Estimates, from a fitted model

# ML-estimated fundamental band gap [eV]
Li2CdGeSe4 is 2.20
Li6FeBr8 is 3.31
CuO10Ru2Ti2 is 0.78
KCaAlF6 is 11.33
K2La2Si3O10 is 6.56
Na2Sb5P3S7 is 1.80
Rb0.5Na0.5CeS3 is 2.13
K5Zn2Cu3F15 is 3.64
Ba3SnTe4 is 1.55
Al2FeS4 is 1.93
Ca3Tm2Ru3O12 is 0.47
K4MgAs2 is 1.13
Cs5SiSb3 is 1.21
orthorhombic Ba0.3Sr0.7Si2 (Pnma, no. 62) is 1.18
Zn3TlN3 is 1.02
HgLi2SnTe4 is 0.69
Rb2LiScI6 is 2.95
CsYS2 is 3.89
Al2O9Se2 is 5.43
Te0.9Se0.1F4 is 5.15
Cr2Mg0.67Mn0.33O4 is 2.81
Cs3Ta0.02Nb1.98AsSe11 is 1.38
SrNb2Pb3O9 is 3.33
monoclinic Ca2Lu0.6Nd0.4RuO6 (P21/c, no. 14) is 1.36